Values estimated by a neural network for real and hypothetical materials (not first-principles results).

We ran ML-r2SCAN+rVV10 on Sb (0001) on delafossite-structured PtCoO2 (11−20) (remark: this method failed a lab check) and found that its work of separation (WoS) is 1.12 J/m^2. When Mg2InCo3S8 (R-3m) is calculated with ML-r2SCAN, the me* is 0.86 mₑ. When the (110) surface of Sc2CoIr5B2 (P4/mbm) is calculated with ML-r2SCAN, the WF is 4.31 eV. When the (211) surface of Ga32GeP31 (P-43m) is calculated with ML-r2SCAN+rVV10, the surface energy per unit area is 1.25 J/m^2. We ran ML-r2SCAN on CsIn3As2S2 (P-4m2) and found that its electronic dielectric permittivity εel (r2SCAN meta-GGA) is 7.25. We ran ML-r2SCAN on YBS3 (Cc) and found that its me* is 1.38 mₑ. We ran ML-HSE06 on PO2 (I4/m) and found that its high-frequency relative permittivity is 2.60. When Ti3BiTe (P4/nmm) is calculated with ML-r2SCAN, the G-modulus is 20.7 GPa.